Crystal	Space group	Method	C11 [GPa]
ThMn2Si2	I4/mmm	ML-r²SCAN	207
ZnCdFe15Ni2O20	P63mc	ML-r²SCAN+U	256
ordered Zr$_{1.5}$Ti$_{4.5}$Fe$_{16}$Si$_{7}$	I$\bar{4}$3m	ML-r²SCAN	337
Ag$_{2}$CrF$_{8}$	P2$_{1}$/c	ML-r²SCAN+U	69
MoS$_{4}$Ti$_{2}$	R3c	ML-r²SCAN	182
BiRh$_{2}$Si	P$\bar{6}$m2	ML-r²SCAN	220
Bi$_{4}$GdIn$_{3}$SbSr$_{2}$	C222$_{1}$	ML-r²SCAN+rVV10	67
Hf3Ni7B2	R-3m	ML-r²SCAN	357
Ag$_{3}$Al$_{13}$	Amm2	ML-r²SCAN	148
Al$_{2}$Co$_{3}$Ir	P4/mmm	ML-r²SCAN	311
Y2CuAsN	P21/m	ML-r²SCAN	196
Cu$_{2}$IrSc$_{3}$	P$\bar{3}$m1	ML-r²SCAN	189
IrRh$_{4}$Zn	Cmmm	ML-r²SCAN	404
FeIn$_{3}$Ni$_{4}$PdSr$_{2}$	P$\bar{3}$m1	ML-r²SCAN	126
AlPt$_{6}$V	P4/mmm	ML-r²SCAN	355
Ir$_{2}$La$_{3}$Pt	Ibam	ML-r²SCAN	120
BeMgTe$_{2}$	P$\bar{4}$m2	ML-r²SCAN+rVV10	86
C$_{5}$Sc$_{2}$Zr$_{3}$	R$\bar{3}$m	ML-r²SCAN	381
AgC$_{15}$Sc$_{8}$W$_{7}$Y$_{2}$	R3m	ML-r²SCAN	434
Mg$_{6}$NSc$_{2}$	P$\bar{3}$m1	ML-r²SCAN	110
Ag$_{5}$Mg$_{5}$Pd$_{6}$Sb$_{2}$Sr	Pmm2	ML-r²SCAN	138
Au$_{3}$La$_{2}$Si	Pmm2	ML-r²SCAN	123
AgIn$_{8}$Sc$_{3}$	P3m1	ML-r²SCAN	103
Sc9Mn6Al8Cr8	Pca21	ML-r²SCAN	157